compound	space group	theory	remark	estimated E$_{gap}$ [eV]
γ-MoBi$_2$O$_6$	-	ML-HSEsol	-	3.12
rhombohedral BaNaBO$_3$	R3m, no. 160	ML-HSE06 hybrid DFT	-	5.16
tetragonal Bi$_2$SrO$_2$F$_4$	I4/mmm, no. 139	ML-HSE06 hybrid DFT	-	3.98
hexagonal AlZnNd$_3$S$_7$	P6$_3$, no. 173	ML-HSE06 hybrid DFT	4f levels left out	3.17
triclinic C$_{15}$H$_{15}$NS$_4$	P$\bar{1}$, no. 2	ML-HSE06 hybrid DFT	-	2.37
Cs2Th5Sb6	P-62m	ML-HSE06 hybrid DFT	-	0.00
B₃₁TlN₃₂	No. 44	ML-HSE06+D3	-	3.70
monoclinic ordered Hg$_{0.25}$Zn$_{3.75}$Ga$_{0.5}$Al$_{0.5}$Se$_4$F$_3$	P2, no. 3	ML-HSE06 hybrid DFT	-	2.20
monoclinic RhOs$_3$Mo$_3$Sr$_{10}$O$_{24}$	P2$_1$/m, no. 11	ML-HSE06 hybrid DFT	-	0.50
C12H6F2N2O2	P-1	ML-HSE06 hybrid DFT	-	3.27
hexagonal PtCs$_2$I$_4$	P6$_3$/mmc, no. 194	ML-HSE06 hybrid DFT	-	2.50
Zr6AgAu	Pm-3	ML-HSE06 hybrid DFT	-	0.00
orthorhombic Pd$_{14}$Bi$_2$Al$_2$MnSr$_7$	Cmmm, no. 65	ML-HSE06 hybrid DFT	-	0.00
monoclinic Sn$_2$AsO$_6$	C2/m, no. 12	ML-HSE06 hybrid DFT	-	0.09
orthorhombic Y$_{12}$MgCu$_{12}$Sr$_{11}$O$_{36}$	Imm2, no. 44	ML-HSE06 hybrid DFT	-	3.29
tetragonal BeZnS$_2$	I$\bar{4}$2d, no. 122	ML-DD-r2SCANH with spin-orbit coupling	-	4.75